Learned estimates of DFT results (not simulated directly):

Ga2TeS2 in Cc / ML-r2SCAN+rVV10 / splitting of the top two valence bands: 0.149 eV
VCBrN2F6 in P2/m / ML-r2SCAN+rVV10 / splitting of the top two valence bands: 0.009 eV
Te3H4SO12F4 in P3 / ML-r2SCAN+rVV10 / splitting of the top two valence bands: 0.045 eV
Pu2Sb3AsCl4O8 in R-3c / ML-r2SCAN / splitting of the top two valence bands: 0.002 eV